At the ML-DFT (r2SCAN) level, YHfMg7Cu11Pd in P4/mmm shows a unscreened plasma energy of free electrons of 5.0 eV.
At the ML-DFT (r2SCAN) level, ZrMnIr2 in P4/mmm shows a unscreened plasma energy of free electrons of 4.4 eV.
At the ML-DFT (r2SCAN) level, Ga3Ag2Zn in R3m shows a unscreened plasma energy of free electrons of 8.1 eV.
According to ML-DFT (r2SCAN), the magnesium silver telluride MgAg8Te2 in C2/m has a unscreened plasma energy of free electrons of 3.9 eV.